Rough figures, taken from calculations and perturbed at random.

Approximate DFT-r2SCAN relative energy (Si site in the 3rd Si atomic layer vs. main interface site) for the Si$_{0.75}$Ge$_{0.25}$/Si(001) heterostructure with an interfacial Ge or Si atom replaced by Te (areal density 1.69 × 10¹⁴ cm⁻²) (remark: the alloy is an ordered stand-in): 0.00 eV.
With approximate DFT-r2SCAN, the metastable acceptor ionization energy (0/−) for Si on Zr's site next to a vacancy of Zr in monoclinic ZrO2 (P21/c) (remark: the host may rearrange around Si_Zr–v_Zr(0)) is 1.1 eV.
Using approximate DFT-r2SCAN, we find that the binding energy of the solute-vacancy pair (positive when bound) for Re migration by the vacancy mechanism in Ru (P63/mmc, hcp, on Ru's site, paired with a vacancy of Ru) is 0.0 eV.
The approximate PBE0 number for the acceptor ionization energy (0/−) of a La dopant on a Zr site (La$_\text{Zr}$) in zircon-type ZrSiO$_4$ is 0.90 eV.
In the approximate DFT-r2SCAN description of vacancy-assisted diffusion of substitutional Sn on Ta sites in bcc elemental tantalum (Im$\bar{3}$m), the Q$_d$ is 3.67 eV.
The approximate DFT-HSE06 prediction for the binding energy (energy cost of separating the pair) for neutral defects of a defect pair of a vacancy on the O sublattice and a Ca dopant on a Hf site (V$_\text{O}$–Ca$_\text{Hf}$) in monoclinic hafnium(IV) oxide (remark: the host may rearrange around Ca_Hf(0)) is 6.42 eV.
Checked the approximate r²SCAN+rVV10 with HSE06 band edges valence-band edge of In$_2$Se$_3$-oct above that of PtTeSe for a vertical PtTeSe/In2Se3-oct heterostructure of monolayers (remark: this method failed a lab check: barrier for holes) and got about -1.59 eV.
The approximate r²SCAN+rVV10 with HSE06 band edges functional places the conduction-band edge of MoSeS above that of WSeTe for a vertical MoSeS/WSeTe heterostructure of monolayers at about -0.9 eV.
Checked the approximate DFT-HSE06 acceptor ionization energy (0/−) for a defect pair of an Y dopant on an Al site and a C dopant on a N site (Y$_\text{Al}$–C$_\text{N}$) in w-aluminium nitride and got about 2.74 eV.
For the grain-boundary segregation free energy ΔG$_{seg}$ of Zn in Mo at 500 K, approximate DFT-r2SCAN yields -0.6 eV.
Going by approximate DFT-HSE06, the dopant energy at the interface relative to that in bulk AlN for Te incorporated on the N sublattice at the AlN-on-GaN(0001) interface (areal density 2.85 × 10¹⁴ cm⁻²) should be about -1.07 eV.
The approximate HSE06 + spin-orbit coupling value of the conduction-band edge of GaAs$_{0.8125}$P$_{0.1875}$ above that of Al$_{0.625}$Ga$_{0.375}$As for the interface of Al$_x$Ga$_{1-x}$As (x = 0.625) with GaAs$_{1-x}$P$_x$ (x = 0.1875), strained to GaAs (001) is 0.0 eV.
